Estimates, from a fitted model

For each compound: ML-estimated energy of formation [eV per atom]; ML-estimated bulk modulus [GPa]; ML-estimated coefficient of thermal conductivity [W/(m K)]
Sb3Ru4 is -0.17 162 5.5
Li2CuF4 is -2.65 55 2.6
MgAlCo2 is -0.25 136 71
AgTe2 (Pa-3) is -0.06 48.4 7.5
Bi4O3N2 is -0.58 78 2.2
CoGeO2 is -1.35 84 12
Ir16.42Ge3.68Si0.32 is -0.10 317 12
YRu2 is -0.26 174 14
K6MnC2O6 is -1.69 35.3 1.5
SrMg2Si2O7 is -3.29 95 2.3
DyCo0.95Mn0.05S2.968 is -1.42 86 2.1
Eu3B is -0.23 21.4 2.3
Ce2MnTe3 is -1.39 46.5 1.3
ZrPd2 is -0.77 151 18
P5Ga3 is -0.39 69 6.4
V3Mo4 is -0.11 226 90